Q: What does ML-r2SCAN+U give for trigonal Ni₃Fe₂PtO₉ in No. 164?
A: The speed of longitudinal sound waves is 6.51 km s⁻¹.

Task: estimate the ML-r2SCAN+U result for triclinic Mn₃PoAs₄O₁₄ in No. 2.
Answer: speed of longitudinal sound waves 5.01 km s⁻¹

Q: What does ML-DFT-r2SCAN give for rhombohedral Ca₃Mg₄Fe₃Sn₄ in No. 166?
A: The speed of longitudinal sound waves is 4.65 km s⁻¹.

Task: estimate the ML-DFT-r2SCAN result for tetragonal Th₃GeO₈ in No. 121.
Answer: speed of longitudinal sound waves 5.32 km s⁻¹

Q: What does ML-DFT-r2SCAN give for tetragonal Sr₃Nb₄P₃O₅ in No. 129?
A: The speed of longitudinal sound waves is 5.79 km s⁻¹.

Q: What does ML-r2SCAN+rVV10 give for triclinic Cd₃H₂₃C₂₈N₁₁O₁₃ in No. 2?
A: The speed of longitudinal sound waves is 4.00 km s⁻¹.

Q: What does ML-r2SCAN+U give for triclinic Sc₂(SO₄)(OH)₂ in No. 2?
A: The speed of longitudinal sound waves is 6.34 km s⁻¹.

Task: estimate the ML-r2SCAN+U result for trigonal Ba₃TcV₂O₈ in No. 164.
Answer: speed of longitudinal sound waves 5.67 km s⁻¹

Task: estimate the ML-DFT-r2SCAN result for tetragonal HoEr₅TlGa₂ in No. 140.
Answer: speed of longitudinal sound waves 3.40 km s⁻¹

Task: estimate the ML-DFT-r2SCAN result for BiMgMnS6 in P-1.
Answer: speed of longitudinal sound waves 4.30 km s⁻¹

Task: estimate the ML-DFT-r2SCAN result for ZrRu2P2 in P-3m1.
Answer: speed of longitudinal sound waves 6.33 km s⁻¹

Q: What does ML-r2SCAN+rVV10 give for hexagonal Y₃ScAg₄S₆O₂ in No. 188?
A: The speed of longitudinal sound waves is 4.69 km s⁻¹.

Task: estimate the ML-r2SCAN+rVV10 result for monoclinic AgMg₂InS₄ in No. 8.
Answer: speed of longitudinal sound waves 4.72 km s⁻¹

Task: estimate the ML-DFT-r2SCAN result for tetragonal Ca₆GaAl in No. 139.
Answer: speed of longitudinal sound waves 4.83 km s⁻¹

Q: What does ML-DFT-r2SCAN give for SrPt5 in P6/mmm?
A: The speed of longitudinal sound waves is 4.21 km s⁻¹.

Task: estimate the ML-DFT-r2SCAN result for orthorhombic Y₂PdGe₃ in No. 69.
Answer: speed of longitudinal sound waves 4.98 km s⁻¹

Task: estimate the ML-r2SCAN+rVV10 result for monoclinic Sn₃Ge₂Te₈PPb₂ in No. 11.
Answer: speed of longitudinal sound waves 2.92 km s⁻¹

Task: estimate the ML-DFT-r2SCAN result for trigonal lithium aluminium oxide in No. 163.
Answer: speed of longitudinal sound waves 9.33 km s⁻¹

Q: What does ML-DFT-r2SCAN give for Cs2Be2O3 in P21/c?
A: The speed of longitudinal sound waves is 3.72 km s⁻¹.

Q: What does ML-DFT-r2SCAN give for tetragonal LaThPd₆ in No. 123?
A: The speed of longitudinal sound waves is 4.25 km s⁻¹.

Task: estimate the ML-DFT-r2SCAN result for tetragonal BiNi₃Zn₂ in No. 123.
Answer: speed of longitudinal sound waves 4.05 km s⁻¹

Q: What does ML-r2SCAN+U give for monoclinic Cs₂NaMn₃F₁₂ in No. 15?
A: The speed of longitudinal sound waves is 3.93 km s⁻¹.

Q: What does ML-DFT-r2SCAN give for tetragonal LaCo₄Ga₈ in No. 139?
A: The speed of longitudinal sound waves is 4.94 km s⁻¹.

Q: What does ML-DFT-r2SCAN give for orthorhombic Sr₂InAl₅ in No. 38?
A: The speed of longitudinal sound waves is 4.99 km s⁻¹.